Surrogate-model predictions

ML-estimated HSE06 run on monoclinic HfO2, Sn on Hf's site next to interstitial Cr (remark: shallow levels aren't counted) finished: (+2/+1) level measured from the valence band maximum = 2.8 eV
ML-predicted HSE06 run on 4H-SiC (space group P63mc), C on Si's site next to Ge on C's site finished: charge-conserving binding energy for C_Si(0) + Ge_C(+1) → C_Si–Ge_C(+1) = 1.81 eV
ML-HSE06 run on α-Al2O3, one Cu atom in an interstitial position adjacent to one Zr atom in place of a host Al atom finished: energy gain upon Zr_Al(-1) + Cu_i(-1) → Zr_Al–Cu_i(-2) = 1.29 eV